A fitted model's guesses (not simulated directly).

Ca2Nb2O7 [C2/m] | ML-r2SCAN | averaged LO-phonon energy E_LO: 68.7 meV
triclinic CoPdRh₂O₆ [P1̄, No. 2] | ML-r2SCAN+U | largest frequency gap in the phonon band structure: 22 cm-1